Values estimated by a neural network

| Compound | Space group | Theory | Result |
|---|---|---|---|
| S2 Si2 Te1 | Cc, no. 9 | ML-r2SCAN+rVV10 shifted to the HSE06 gap | birefringence at 589 nm 0.41 |
| NaTi2TeS | I4/mmm | ML-r²SCAN | interband ε2 (0.75 eV) 12.7 |